Surrogate-model predictions

surrogate r2SCAN+rVV10 run on rutile-type IrO2(110)/half-Heusler DyNiSb(100) stack (remark: this method failed a lab check: work of separation) finished: work of separation per unit area = 3.4 J m-2